Estimates, from a fitted model

Columns: ML-estimated Debye temperature θ_D [kelvins]; ML-estimated atomic volume [Å³]
IrS, 279 15.41
OCaP, 428 17.21
Pr3Au3Sb4, 230 25.1
Ba2HoO4 (space group I41/acd, no. 142), 310 18.08
Ba0.92Ni4Sn10.49Sb1.51, 245 22.4
ScPH5NO7 (space group P-1, no. 2), 406 10.14
La0.801Sm0.089Fe4Sb12.02, 308 22.5
In0.1AlAu0.9, 242 17.22
CsCuO4V, 266 16.83
W4ReB3, 465 11.47
HfRhSi, 341 15.55
VBr5, 122 30.9
Ga5Co2, 401 14.63
EuF1.95Cl0.05, 294 16.41
Sn0.2In0.8Te, 163 31.1
PrInSe, 214 26.5